CaYNaS3 [Cmcm] by ML-r2SCAN+rVV10 → formation energy -2.17 eV per atom